Machine-learning estimates, not calculations

ferroelectric orthorhombic HfO2, hafnium divacancy by ML-HSE06 (remark: shallow levels aren't counted) => transition level above valence band (-1/-2) 1.69 eV
monoclinic ZrO2 [P21/c, monoclinic], complex formed by Hf incorporated on the Zr sublattice and Lu incorporated on the Zr sublattice by surrogate HSE06 => binding energy (positive if they attract) (Hf_Zr(0) + Lu_Zr(+1) → Hf_Zr–Lu_Zr(+1)) 0 eV